Machine-learning estimates, not calculations

| Crystal | Functional | Remark | Work of separation [J/m²] |
|---|---|---|---|
| Nb5Se4(100)/FeCo(110) junction | ML-predicted r2SCAN+rVV10 | - | 1.8 |
| cubic SrZrO3(110)/Co3O4(110) junction | ML-predicted r2SCAN+rVV10 | - | 2.6 |
| ZrRh3(111)/Nd(0001) junction | ML-predicted r2SCAN+rVV10 | - | 3.4 |
| Fe3Si(100)/Cr3C2(001) junction | ML-predicted r2SCAN+rVV10 | - | 5.7 |
| Ir4Si5(001)/LaOF(101) junction | ML-predicted r2SCAN+rVV10 | this method failed a lab check: work of separation | 1.6 |
| Al(111)–N-terminated TaN(0001) (tungsten carbide structure) interface | ML-predicted r2SCAN+rVV10 | this method has passed no lab check, and failed one on pairs that react | 4.3 |
| YZn(111)/WSe2(0001) junction | ML-predicted r2SCAN+rVV10 | this method failed a lab check: work of separation | 1.1 |
| PdTe(10-11)/SrF2(111) junction | ML-predicted r2SCAN+rVV10 | this method failed a lab check: work of separation | 0.3 |
| LaCuOS(001)/CaMoO4(001) junction | ML-predicted r2SCAN+rVV10 | - | 0.7 |
| Ni(001)–NaTaO3(120) (orthorhombic perovskite structure) interface | ML-predicted r2SCAN+rVV10 | this method failed a lab check: a work of adhesion's change between two substrates | 1.3 |
| NiSi2(111)/K3P(0001) junction | ML-predicted r2SCAN+rVV10 | this method failed a lab check: work of separation | 0.7 |
| Ti3AlC(110)/Pd3Sn(100) junction | ML-predicted r2SCAN+rVV10 | - | 4.5 |
| Na4OI2(001)/BaHfN2(001) junction | ML-predicted r2SCAN+rVV10 | - | 0.3 |
| Fm-3m DyH2(111) on P42/mnm RuO2(110) | ML-predicted r2SCAN+rVV10 | - | 3.8 |
| ZrTe2(0001)/Pd3Sn(100) junction | ML-predicted r2SCAN+rVV10 | - | 1.6 |
| HfTe3(001)/SrN6(001) junction | ML-predicted r2SCAN+rVV10 | this method failed a lab check: work of separation | 0.2 |